# A fitted model's guesses for known or invented materials (not simulated directly)

ML-r²SCAN run on alpha-SrTa2O6, strontium–tantalum anti-site defect pair, charge: 0 finished: antisite pair formation energy (nearby sites) = 5.6 eV
ML-r2SCAN+rVV10 run on Ca5Sb5As2 (C2/m), As and Sb on each other's sites, charge: 0 finished: antisite pair formation energy (nearby sites) = 0.0 eV
ML-r2SCAN+U run on Cu2MgV2O8 (C2/m), copper–magnesium anti-site defect pair, charge: 0 finished: antisite pair formation energy (nearby sites) = 0.4 eV
ML-r²SCAN run on Mg2Pa2O7 (P-1), magnesium–protactinium anti-site defect pair, charge: 0 finished: antisite pair formation energy (nearby sites) = 1.6 eV
ML-r²SCAN run on Ag2Ba (Pnma), silver–barium anti-site defect pair, charge: 0 finished: antisite pair formation energy (nearby sites) = 2.5 eV
ML-r²SCAN run on LaAgGa (C2/m), lanthanum–silver anti-site defect pair, charge: 0 finished: antisite pair formation energy (nearby sites) = 1.8 eV
ML-r2SCAN+U run on MgNiPt3O8 (R-3m), platinum–nickel anti-site defect pair, charge: 0 finished: antisite pair formation energy (nearby sites) = 2.0 eV
ML-r²SCAN run on MoAgSi2 (P21/m), silicon–molybdenum anti-site defect pair, charge: 0 finished: antisite pair formation energy (nearby sites) = 2.9 eV
ML-r²SCAN run on ScTi2 (P63/mmc), titanium–scandium anti-site defect pair, charge: 0 finished: antisite pair formation energy (nearby sites) = 0.6 eV
ML-r2SCAN+rVV10 run on Y7ScMo4Se12O48 (Pnma), molybdenum–selenium anti-site defect pair, charge: 0 finished: antisite pair formation energy (nearby sites) = 0.5 eV
ML-r²SCAN run on YTaP4O14 (P-3), Ta and Y on each other's sites, charge: 0 finished: antisite pair formation energy (nearby sites) = 2.8 eV
ML-r²SCAN run on V3GaC2 (P63/mmc), vanadium–gallium anti-site defect pair, charge: 0 finished: antisite pair formation energy (nearby sites) = 3.1 eV